Estimates, from a fitted model

For each compound: ML-estimated energy gap [eV]; ML-estimated melting point T_m [K]; ML-estimated volume per atom [Å³]; ML-estimated formation enthalpy [eV/atom]
Sb2Se5 is 1.29 684 27.6 -0.17
Mn0.6SiMg0.4N2 is 3.69 1904 10.74 -1.19
Rb2Ti2Te9 is 0.69 887 34.5 -0.68
Fe0.5Zn0.5I2 is 3.48 721 35.2 -0.56
Ca2PC3 is 2.33 1404 17.52 -0.41
Li3GaP2 is 2.23 1354 16.35 -0.74
K3Nb2SbSe11 (Cc) is 1.47 914 28.4 -0.80
CeTl2Sb2S7 is 1.54 903 26.3 -0.71